# Output of a DFT surrogate for materials that may not exist (not first-principles results)

## hexagonal AlNbTiB6 in P-6m2
ML-r2SCAN meta-GGA results
bare plasma frequency ωpl: 3.60 eV

## cubic Al2EuGe in I-43m
ML-r2SCAN meta-GGA results
bare plasma frequency ωpl: 1.79 eV

## tetragonal FeGaIn3NbY7C3 in I4/mmm
ML-r2SCAN meta-GGA results
bare plasma frequency ωpl: 2.21 eV

## cubic AlMoSnY in F-43m
ML-r2SCAN meta-GGA results
bare plasma frequency ωpl: 2.64 eV

## SmRuSn in Pnma
ML-r2SCAN meta-GGA results
bare plasma frequency ωpl: 2.87 eV

## LiIrTeO6 in P-31c
ML-r2SCAN meta-GGA results
bare plasma frequency ωpl: 0.96 eV

## La3Mg7Zn4 in C2/m
ML-r2SCAN meta-GGA results
bare plasma frequency ωpl: 2.79 eV

## trigonal Sn2PtRhSr in P3m1
ML-r2SCAN meta-GGA results
bare plasma frequency ωpl: 4.57 eV

## triclinic Rh6SnFeAl4Ca2 in P1
ML-r2SCAN meta-GGA results
bare plasma frequency ωpl: 2.48 eV

## cubic InPdLi2 in F-43m
ML-r2SCAN meta-GGA results
bare plasma frequency ωpl: 7.42 eV

## monoclinic RhTaTi3 in C2/m
ML-r²SCAN, from the Fermi surface results
average plasma frequency ωp: 3.25 eV

## AgSc2O4 in Fd-3m
ML-r2SCAN meta-GGA results
bare plasma frequency ωpl: 1.46 eV

## NaAuRu2 in Cmcm
ML-r2SCAN meta-GGA results
bare plasma frequency ωpl: 4.06 eV

## tetragonal Co3Mn3TaSi5 in P4_2/mmc
ML-r2SCAN meta-GGA results
bare plasma frequency ωpl: 1.88 eV

## rhombohedral Ir6NiCo2Fe3Mg8 in R-3
ML-r2SCAN meta-GGA results
bare plasma frequency ωpl: 3.04 eV

## cubic AuAgMgCa in F-43m
ML-r2SCAN meta-GGA results
bare plasma frequency ωpl: 6.97 eV

## orthorhombic Cu3SiS4 in Pmn2_1
ML-r2SCAN meta-GGA results
bare plasma frequency ωpl: 2.08 eV

## Mg2Ti2N in P-3m1
ML-r²SCAN, from the Fermi surface results
average plasma frequency ωp: 3.82 eV

## tetragonal Ga4Cu2Li in P4/mmm
ML-r2SCAN meta-GGA results
bare plasma frequency ωpl: 7.40 eV

## monoclinic MnTi5Ge6 in Cm
ML-r2SCAN meta-GGA results
bare plasma frequency ωpl: 2.20 eV

## hexagonal SnCoLu in P-62m
ML-r2SCAN meta-GGA results
bare plasma frequency ωpl: 1.99 eV

## tetragonal Mg4Pt3ScSm2 in P-4m2
ML-r2SCAN meta-GGA results
bare plasma frequency ωpl: 3.46 eV

## tetragonal ZnRu2Si2 in P4/mbm
ML-r2SCAN meta-GGA results
bare plasma frequency ωpl: 4.15 eV

## Fe2CoZn in P4/mmm
ML-r2SCAN meta-GGA results
bare plasma frequency ωpl: 5.85 eV

## tetragonal Pt12Hg4Ag12Ni4Dy3 in I4/m
ML-r2SCAN meta-GGA results
bare plasma frequency ωpl: 3.28 eV

## orthorhombic In2Zr in Pnma
ML-r2SCAN meta-GGA results
bare plasma frequency ωpl: 3.03 eV

## tetragonal Mo3Si4 in I4/mmm
ML-r2SCAN meta-GGA results
bare plasma frequency ωpl: 2.45 eV

## orthorhombic ZnNa2Ge in Cmcm
ML-r²SCAN, from the Fermi surface results
average plasma frequency ωp: 1.19 eV

## Y2MgV in P4/mmm
ML-r2SCAN meta-GGA results
bare plasma frequency ωpl: 2.59 eV

## tetragonal Sn3MnY in I4mm
ML-r2SCAN meta-GGA results
bare plasma frequency ωpl: 3.41 eV

## orthorhombic AgCa2Si3 in Fddd
ML-r2SCAN meta-GGA results
bare plasma frequency ωpl: 1.48 eV

## tetragonal Au2Pt7Ga14Sc6 in P4/mmm
ML-r2SCAN meta-GGA results
bare plasma frequency ωpl: 3.79 eV